Learned estimates of DFT results for materials that may not exist (not calculations).

According to ML-r2SCAN, VPd₁₄Ag in P4/mmm, No. 123 has a reflectance (550 nm) of 71.2 %.
According to ML-r2SCAN, Ta2RuRh in P42/mmc has a reflectance (550 nm) of 58.7 %.
At the ML-r2SCAN level, Lu₂PtGe₆ in C2/m, No. 12 shows a reflectance (550 nm) of 54.7 %.
At the ML-r2SCAN level, ZrNb₁₄W in Cmmm, No. 65 shows a reflectance (550 nm) of 54.3 %.
At the ML-r2SCAN level, Zr₂NbCoB₂Ru₂ in Pmc2₁, No. 26 shows a reflectance (550 nm) of 53.2 %.
According to ML-r2SCAN, Ca4PtAu3 in Pmm2 has a reflectance (550 nm) of 45.5 %.
According to ML-r2SCAN, Ba₃Ge₂S in Pmma, No. 51 has a reflectance (550 nm) of 32.9 %.
According to ML-r2SCAN, TiCr3W4 in P4/mmm has a reflectance (550 nm) of 58.7 %.
According to ML-r2SCAN, Y₆CSe₃S₂ in C2/m, No. 12 has a reflectance (550 nm) of 21.5 %.
At the ML-r2SCAN level, Al11CrGe4W3 in C2/m shows a reflectance (550 nm) of 51.6 %.
At the ML-r2SCAN level, Cu₃Rh₃Se₈ in R-3m, No. 166 shows a reflectance (550 nm) of 45.4 %.
At the ML-r2SCAN level, Ca₃Mn₃Al₆Zn₉Ag₂ in Pm, No. 6 shows a reflectance (550 nm) of 61.3 %.